ML-DFT (r2SCAN) predicts that F₆PtTl₂ [P321] has a maximum longitudinal piezoelectric strain coefficient of 8 pC/N.
ML-DFT (r2SCAN) predicts that ClINi₂O₁₂Tl₂ [P2₁] has a maximum longitudinal piezoelectric strain coefficient of 5 pC/N.
ML-r²SCAN+U and HSE06 gives FeIrO₁₂P₃Zn [R3c] a maximum longitudinal piezoelectric strain coefficient of 2 pC/N.
ML-DFT (r2SCAN) gives SrCaSn2O6 [Pmc21] a maximum longitudinal piezoelectric strain coefficient of 2 pC/N.
ML-DFT (r2SCAN) gives KMg(CO3)F [P-6m2] a maximum longitudinal piezoelectric strain coefficient of 2 pC/N.
ML-r²SCAN+rVV10 and r²SCAN gives NiAg2GeSe3S [P1] a maximum longitudinal piezoelectric strain coefficient of 9 pC/N.
ML-DFT (r2SCAN) predicts that LaRhTe [F-43m] has a maximum longitudinal piezoelectric strain coefficient of 5 pC/N.
ML-r²SCAN+rVV10 and r²SCAN gives InMgScSe₄ [I-4] a maximum longitudinal piezoelectric strain coefficient of 6 pC/N.